Machine-learning estimates, not calculations

| formula | space group | case | functional | remark | result |
|---|---|---|---|---|---|
| ZnTe | - | Ag on interstitial sites in the +2 charge state, zinc-blende | estimated HSE06 | - | kinetic barrier to long-range diffusion 0.41 eV |
| HfO2 | - | C(Hf) diffusing via V(Hf) in the -4 charge state, polar orthorhombic | ML-r2SCAN | - | migration barrier 3.02 eV |
| wurtzite AlN | - | nearest-neighbour pair of Ca occupying one Al site and substitutional Fe on the Al site | ML-estimated HSE06 | - | binding energy (attraction positive) for Ca_Al(+1) + Fe_Al(0) → Ca_Al–Fe_Al(+1) 0.44 eV |
| bixbyite In₂O₃ | - | complex formed by a substitutional Sb impurity at the In site and the vanadium interstitial | ML-HSE06 hybrid DFT | shallow levels aren't counted | E_CBM - E(+3/+2) 0.35 eV |
| zinc-blende ZnSe | F-43m | Ge on Zn's site next to Sc on Zn's site | ML-predicted HSE06 | - | energy released by the reaction Ge_Zn(+2) + Sc_Zn(+1) → Ge_Zn–Sc_Zn(+3) -0.6 eV |
| zircon-type HfSiO4 | - | C on O's site next to interstitial N | ML-predicted HSE06 | shallow levels aren't counted | 0/-1 level, VBM-referenced 4.17 eV |
| zinc-blende InP | - | germanium on the indium site paired with a lithium atom occupying an indium site | surrogate HSE06 | - | pair binding energy at total charge -1 0.61 eV |
| orthorhombic Si2N2O | - | Si on N's site next to a vacancy of O | ML-predicted HSE06 | - | defect-pair binding energy for Si_N(+1) + v_O(+2) → Si_N–v_O(+3) -0.63 eV |
| wurtzite GaN | P63mc | C on N's site next to Ca on Ga's site | ML-HSE06 | - | pair binding energy (C_N(-1) + Ca_Ga(-1) → C_N–Ca_Ga(-2)) -1.16 eV |
| SnO | P4/nmm | interstitial Si atoms carrying total charge -2, tetragonal | ML-predicted r2SCAN | - | migration enthalpy 0.85 eV |
| cuprite Cu2O | - | Na on Cu's site next to interstitial H | ML-HSE06 | - | Fermi-level-dependent binding energy at the valence band's top 0.43 eV |
| alpha-quartz silicon dioxide | - | complex formed by vanadium at an interstitial site and a N-on-O substitution | ML-predicted HSE06 hybrid DFT | shallow levels aren't counted | (+2/+1) CTL above the VBM 1.34 eV |